formula; functional; remark; electron barrier [eV]
YAg/AlN(0001) interface; ML-r2SCAN with HSE06 band edges; this method failed a lab check; 2.69
Ti5Sn3/AlP(110) interface; ML-r2SCAN with HSE06 band edges; this method failed a lab check; 0.55
Zr2Ag/4H-SiC(000-1) interface; ML-r2SCAN with HSE06 band edges; this method failed a lab check; 1.34
YTe/GaAs(001) interface; ML-r2SCAN with HSE06 band edges; this method failed a lab check; 0.51
Gd/H-terminated diamond(110) interface; ML-r2SCAN with HSE06 band edges; "this method failed a lab check; 4f levels left out"; 4.07
ZrNi3 on H-terminated diamond(001); ML-r2SCAN with HSE06 band edges; this method failed a lab check; 4.25
ScGa3/In2AsP(001) interface; ML-r2SCAN with HSE06 band edges; this method failed a lab check; -0.25
LaPd5/InAs(001) interface; ML-r2SCAN with HSE06 band edges; this method failed a lab check; -0.46